Output of a DFT surrogate for real and hypothetical materials (not simulated directly).

[ML-r2SCAN with hybrid band edges] Ta0.7Ho0.3O2.2/4H-SiC insulator-semiconductor interface (remark: a learned potential made the glass; this method failed a lab check; 4f levels left out): conduction band offset (Ta0.7Ho0.3O2.2 relative to 4H-SiC) = 0.32 eV
[ML-r2SCAN with hybrid band edges] La0.7Si0.3O1.65/InGaAs2 insulator-semiconductor interface (remark: a learned potential made the glass; this method failed a lab check): conduction band offset (La0.7Si0.3O1.65 relative to InGaAs2) = 3.28 eV
[ML-r2SCAN with hybrid band edges] amorphous Nb0.9Al0.1O2.4 on Si (remark: a learned potential made the glass; this method failed a lab check): conduction band offset (Nb0.9Al0.1O2.4 relative to Si) = 0.19 eV
[ML-r2SCAN with hybrid band edges] Sc2Zr2O7/1L-MoTe2 insulator-semiconductor interface (remark: a learned potential made the glass; this method failed a lab check): conduction band offset (Sc2Zr2O7 relative to MoTe2) = 1.80 eV